{"formula": "tetragonal Sc2Hf2C3", "sg": "I4/mmm", "case": "neutral missing C atom (v_C), C-rich", "xc": "ML-r2SCAN", "E_f [eV]": 1.9}
{"formula": "cubic Li4Ru4O13", "sg": "F-43m", "case": "neutral missing O atom (v_O), O-rich", "xc": "ML-r2SCAN", "E_f [eV]": 0.2}